According to ML-r2SCAN, Zr4Si2ON [P2/m, #10] has an E_f of -1.49 eV/atom.